Formula	Symmetry	System	Functional	Remark	Result
α-LiFeO2-type lithium indium oxide	-	at 300 kelvin	ML-r²SCAN+U	-	lattice thermal conductivity κ_pure of isotopically pure material 3.6 W m⁻¹ K⁻¹
amorphous Ga41Ge19Se40	-	-	ML-r²SCAN+D3	a learned potential made the glass	E_form -0.39 eV per atom
Eu2Ge	Pnma	(201) surface	ML-RPBE	-	RPBE-calculated hydrogen adsorption energy ΔE_H* -0.52 eV
ZnxCd1−xSe (x = 0.5625)–InxGa1−xAs (x = 0.5) heterointerface, (001) orientation, at the in-plane lattice constant of Zn0.625Cd0.375Se	-	-	ML-HSE06 + SOC	this method failed a lab check	ΔEv (Zn0.5625Cd0.4375Se relative to In0.5Ga0.5As) -0.86 eV
In5PtAu4	P4/mmm	-	ML-DFT-r2SCAN	-	shear modulus G 16.5 GPa
Ge12As29Se59 glass (at.%)	-	-	ML-r²SCAN+D3	a learned potential made the glass	E_form -0.08 eV per atom
a-SiO2/a-HfO2 interface with Mg–Li oxide interlayer (cation ratio 50:50)	-	-	ML-DFT-r2SCAN	a learned potential made the glass; this method failed a lab check; the HfO2 is largely crystalline	ΔVth -0.648 V
Li4(AlH4)(NH2)3	I213	(100) surface	ML-DFT-r2SCAN	-	specific surface energy 0.28 J m-2
Ge48As39Sb13 glass (at.%)	-	-	ML-DFT-r2SCAN	a learned potential made the glass	zero-frequency dielectric constant 24.4
GaAs–AlxGa1−xAs (x = 0.0625) heterointerface, (110) orientation, at the in-plane lattice constant of GaAs	-	-	ML-HSE06 + SOC	this method failed a lab check	ΔEv (GaAs relative to Al0.0625Ga0.9375As) 0.03 eV
Ca3Ni4Ge2	C2/m	(100) face	ML-DFT-r2SCAN	-	vacuum work function 2.62 eV
BaLaRh2N2	P-4m2	Rh and N on each other's sites, charge: 0	ML-DFT-r2SCAN	-	E_f (close antisite pair) 2.51 eV
AlxGa1−xAs (x = 0.5)–InxGa1−xAs (x = 0.0625) heterointerface, (001) orientation, at the in-plane lattice constant of GaAs	-	-	ML-HSE06 + SOC	this method failed a lab check	ΔEc (In0.0625Ga0.9375As relative to Al0.5Ga0.5As) -0.45 eV
Co2FeAl(100)/ZnO(10-10)	-	-	ML-r²SCAN+rVV10 with HSE06 band edges	this method failed a lab check	electron barrier height 0.09 eV
amorphous Al73La27 oxide	-	-	ML-r²SCAN+rVV10	a learned potential made the glass	gravimetric density 4.21 g/cm³
In(101)–PbF2(110) (fluorite structure) interface	-	-	ML-r²SCAN+rVV10 with HSE06 band edges	-	electron barrier height 1.96 eV